Estimated by a model fitted to DFT

Compound; Functional; Remark; W_sep [J/m²]
film of Nb5N6 (0001) on MgMoN2 (0001); ML-r2SCAN+rVV10; this method failed a lab check: work of separation; 1.4
film of SrN6 (001) on CrN (100); ML-r2SCAN+rVV10; -; 0.8
Im-3m Mo(110) on F-43m ZnTe(110); ML-r2SCAN+rVV10; this method failed a lab check: work of separation; 2
film of CoPt (100) on Ti2O (01-11); ML-r2SCAN+rVV10; -; 4.3
Pd (001)–PtSi (210) (MnP type) interface; ML-r2SCAN+rVV10; this method has passed no lab check, and failed one on pairs that react; 3.5
Cmcm Pd3Te2(010) on P4/mmm FeNi(001); ML-r2SCAN+rVV10; -; 2.8
Fm-3m PtIn2(111) on I4/mmm TaNi2(001); ML-r2SCAN+rVV10; -; 2.7
film of Ag2BaSnS4 (001) on Zr3GeO8 (001); ML-r2SCAN+rVV10; -; 0.7